Machine-learning estimates for materials that may not exist.

## PdPbS₃ (C2/m), interstitial H (Hᵢ)
ML-DD-RSH-CAM results
remark: further charges may be stable
(-1/0) charge transition level above the VBM: 1.3 eV